ML-r²SCAN+rVV10 with HSE06 band edges gives a native Ge interstitial (Ge_i) in monoclinic Ge3As2Se3 [P2] (remark: further charges may be stable) a charge-state transition level (0/+) referenced to the VBM of 0.89 eV.
ML-HSE06 predicts that substitutional N on the O site (N_O) in triclinic Ti2Cd4TeSO12 [P1] (remark: further charges may be stable) has a charge-state transition level (0/+) referenced to the VBM of 0.65 eV.